crystal, symmetry, theory, plasma frequency ωp [eV]
LaCoSn3, Cmmm, ML-r2SCAN meta-GGA, 2.7
Sc2LaNi, Amm2, ML-r2SCAN meta-GGA, 2.4
CrFeRh4Ca2, #123, ML-r2SCAN meta-GGA, 3.2
Nb2PtGa3, #194, ML-r2SCAN meta-GGA, 3.0
Sc6Rh8Pb3, P-3m1, ML-r2SCAN meta-GGA, 2.3
Pt2GeSe3, #164, ML-r2SCAN+rVV10, 3.4
TaMn9Nb20Pt3Pb3, #31, ML-r2SCAN meta-GGA, 1.7
PdIr5Ga4, P4/mmm, ML-r2SCAN meta-GGA, 4.9
Cu3S2Cl2, #200, ML-r2SCAN meta-GGA, 1.6
CaBa4Bi5, #71, ML-r2SCAN+rVV10, 2.7
Ba2InO4, I4/mmm, ML-r2SCAN meta-GGA, 1.7
SrPtZn2, #25, ML-r2SCAN meta-GGA, 4.9